| Formula | Symmetry | Method | Refractive index at 589 nm |
|---|---|---|---|
| nickel silicate hydroxide (Ni3Si2O5(OH)4) | Ama2 | ML-r2SCAN+U+rVV10 shifted to the HSE06 gap | 1.7 |